compound & space group & theory & mean linear thermal expansion coefficient at 300 K from r2SCAN [10⁻⁶/K] \\
\hline
Ti5Cu4Ge3P8 & P-1 & ML-r²SCAN, quasi-harmonic to first order & 12 \\